formula	space group	system	theory	result
C3Mo2Tm2	No. 12	-	ML-r2SCAN	bare plasma frequency ωpl 2.87 eV
KZn2InTe4	I-42m	neutral Te vacancy, Te-rich	ML-r²SCAN+rVV10	formation energy 2.14 eV
GaHf2Pt9	No. 123	-	ML-r2SCAN	bulk elastic modulus 243 GPa
GaAsO4	P-421m	-	ML-r2SCAN	electronic part of the relative permittivity at the r²SCAN level 4.23